Surrogate-model predictions

surrogate HSE gives Ba on Hf's site next to a vacancy of Hf in monoclinic HfO2 in P21/c a binding energy (positive if they attract) (Ba_Hf(-2) + v_Hf(0) → Ba_Hf–v_Hf(-2)) of 2.23 eV.
estimated HSE gives Be on Si's site next to Hf on Si's site in alpha-quartz SiO2 in P3221 a binding energy (positive if they attract) (Be_Si(-2) + Hf_Si(0) → Be_Si–Hf_Si(-2)) of 0.26 eV.
ML-estimated HSE predicts that Be on Al's site next to F on O's site in alpha-Al2O3 in R-3c has a binding energy (positive if they attract) (between neutral defects) of 7.89 eV.
ML-HSE gives interstitial Be next to interstitial N in 4H-SiC in P63mc a binding energy (positive if they attract) (Fermi level at the valence band's top) of 0.42 eV.
ML-estimated HSE predicts that interstitial Ga next to interstitial H in wurtzite GaN in P63mc has a binding energy (positive if they attract) (between neutral defects) of 2.5 eV.
estimated HSE predicts that As on Zr's site next to Sr on Zr's site in monoclinic ZrO2 in P21/c has a binding energy (positive if they attract) (between neutral defects) of 2.95 eV.
surrogate HSE predicts that the complex formed by a substitutional Al impurity at the Mo site and a Mo interstitial in 2H-MoS2 has a binding energy (positive if they attract) (Al_Mo(-2) + Mo_i(+2) → Al_Mo–Mo_i(0)) of 2.36 eV.
estimated HSE gives Ga migration by the interstitial mechanism in ZnTe in F-43m (zinc-blende, charge +3) a migration barrier of 1.19 eV.
ML-predicted r²SCAN predicts that vacancy-mediated Au diffusion on the Si sublattice in diamond-cubic Si (+1 charge state) has a migration barrier of 1.28 eV.
surrogate HSE predicts that the complex formed by a substitutional N impurity at the O site and a substitutional Re impurity at the In site in bixbyite In2O3 in Ia-3 (remark: shallow levels aren't counted) has a transition level above valence band (+3/+2) of 1.91 eV.
ML-estimated HSE predicts that the complex formed by a missing Ga atom and K in an interstitial position in β-Ga2O3 in C2/m (remark: shallow levels aren't counted) has a transition level above valence band (+1/0) of 1.2 eV.
surrogate HSE predicts that vacancy-mediated Sr diffusion on the Zn sublattice in zincblende ZnS (-2 charge state) has a migration barrier of 1.74 eV.